# Estimates from a network trained on simulations for known or invented materials (not calculations)

We ran ML-r2SCAN+rVV10 on C32H32BrN4O4Au2 (I-4) and found that its vm is 1.70 km/s.

When Zr3NiPt2ZnGa2 (Amm2) is calculated with ML-r²SCAN, the plasma frequency along the direction where it is highest is 5.30 eV.

We ran ML-r²SCAN on Au2Mg2Ag (C2/c) and found that its modulus of elasticity is 76 GPa.

When Sc2Al3HgS3F9 (P3m1) is calculated with ML-r2SCAN+rVV10, the modulus of elasticity is 63 GPa.